ML estimates for known or invented materials

We ran ML-r2SCAN+rVV10 with HSE06 band edges on an Ag_Li center in orthorhombic AgLi₂NaS₂ (Ibam, #72) (in the growth limit that most favours this defect) (remark: further charges may be stable) and found that its formation energy with Fermi level in mid gap is 0.4 eV.
We ran ML-r²SCAN on the (101) surface of CaTl7V7O28(SeO4) (Fmm2) and found that its surface energy is 0.5 J/m2.
When monoclinic Zr₂RhTe₆ (C2/m, #12) is calculated with ML-r²SCAN, the shear modulus is 13 GPa.
We ran ML-r²SCAN on orthorhombic P₈Ge (Fmmm, #69) and found that its predicted band gap is 0.0 eV.
We ran ML-r2SCAN with HSE06 band edges on α-FeSi2 on AlGaN2(0001) (remark: this method failed a lab check) and found that its electron barrier is 1.5 eV.
When fcc Au(111) deposited on tetragonal Ni₃P(101) is calculated with ML-r2SCAN+rVV10 (remark: this method failed a lab check), the work of separation is 2.7 J/m².
We ran ML-r2SCAN+rVV10 on amorphous 38.3La₂O₃-43.8HfO₂-18Nb₂O₅ (mol%) (remark: a learned potential made the glass) and found that its formation energy is -3.6 eV/atom.
When the CoSi₂(111)/ML PdS₂ contact is calculated with ML-r2SCAN+rVV10 with HSE06 band edges (remark: this method failed a lab check), the electron barrier is 0.8 eV.
We ran ML-r2SCAN with HSE06's shift on amorphous 32.5Al₂O₃-53SiO₂-14.6ZrO₂ (mol%) (remark: a learned potential made the glass; this method failed a lab check) and found that its predicted Tauc gap is 5.7 eV.
When trigonal Au₂Ru₃Mn₃ (P3, #143) is calculated with ML-r²SCAN, the bulk modulus is 167 GPa.
When the TiTe₂/ML WSSe (Se side down) contact is calculated with ML-r2SCAN+rVV10, the unrelaxed work of separation is 0.3 J/m².
When a dilute solid solution of niobium in bcc elemental antimony is calculated with ML-r²SCAN, the heat of solution from its element is 0.7 eV.
When monoclinic hafnium titanate (P2/c, #13) is calculated with ML-r²SCAN, the static permittivity is 31.
When I4/mmm MoSi2(001) on Cmcm InBr(010) is calculated with ML-r2SCAN+rVV10 (remark: this method failed a lab check), the work of separation is 0.7 J/m².
When the junction between InAs₀.₃₁₂₅P₀.₆₈₇₅ and Al₀.₃₇₅Ga₀.₆₂₅As₀.₅₆₂₅Sb₀.₄₃₇₅, pseudomorphic on InP(001) is calculated with ML-HSE06+SOC (remark: this method failed a lab check), the hole barrier from the first layer into the second is -0.4 eV.
We ran ML-r²SCAN on a dilute La solute in Cu (Fm-3m) and found that its heat of solution from its element is 2.3 eV.
We ran ML-r²SCAN on the (0001) rhombohedral europium oxide fluoride surface and found that its ionization energy is 6.0 eV.
When cubic YMn₄Fe₂SiNi₅ (F4̄3m, #216) is calculated with ML-r²SCAN, the predicted band gap is 0.0 eV.
When the Y₃Si₅–GaN(101̄0) interface is calculated with ML-r2SCAN with HSE06 band edges (remark: this method failed a lab check), the electron barrier is 0.7 eV.
When bilayer FeC₂N₂Se₂ is calculated with ML-r2SCAN+rVV10 (remark: this method failed a lab check), the work of separation is 0.23 J/m².
When the (100) tetragonal Al₃CoTi₄ surface (P4/mmm, #123) is calculated with ML-GGA-PBEsol, the surface energy is 2.0 J/m2.
We ran ML-r2SCAN+rVV10 on orthorhombic RhBa₃ (Cmmm, #65) and found that its predicted band gap is 0.0 eV.
We ran ML-r2SCAN and r2SCAN+rVV10 on triclinic Cr₆Mn₃Na₂K₄S₁₈ (P1̄, #2) and found that its static permittivity is 12.
When amorphous 93SiO₂-7GeO₂ (mol%) is calculated with ML-r2SCAN+rVV10 (remark: a learned potential made the glass), the formation energy is -2.9 eV/atom.
We ran ML-HSE on a Cl_O center in cubic baria (Fm3̄m, #225) (remark: further charges may be stable) and found that its transition level above valence band (0/-1) is 3.8 eV.
When Sr3Sn3BIrPd11 (P63/mmc) is calculated with ML-r²SCAN, the plasma frequency is 2.8 eV.
When La3Au4In2 (C2/m) is calculated with ML-r²SCAN, the bulk modulus is 76 GPa.
When LiMg7In18Sn4Rh (Pmmn) is calculated with ML-r2SCAN+rVV10, the plasma frequency is 4.3 eV.
We ran ML-r²SCAN on a neutral N vacancy in BiN (Fm-3m) (N-rich) and found that its defect formation energy is -0.1 eV.
When amorphous Ta64Hf30Al6 oxide is calculated with ML-r2SCAN+rVV10 (remark: a learned potential made the glass), the Young's modulus is 106 GPa.
We ran ML-r2SCAN+rVV10 on monoclinic Bi₂SbS₄Cl (C2/m, #12) and found that its predicted band gap is 1.3 eV.
When Re(0001) on a MoB(112) substrate is calculated with ML-r2SCAN+rVV10 (remark: this method failed a lab check), the work of separation is 5.1 J/m².